| formula | space group | theory | electron-phonon resistivity at 300 K [uOhm cm] |
|---|---|---|---|
| Ti₆OV₂ | Pnnm | ML-GGA-PBEsol | 189 |
| Nd3Dy2O4 | P4/mmm | ML-r²SCAN | 57 |
| Pd5Si2Ga | Cmmm | ML-r²SCAN | 27.0 |
| Y₇HfO₁₂ | R-3 | ML-r²SCAN | 46.4 |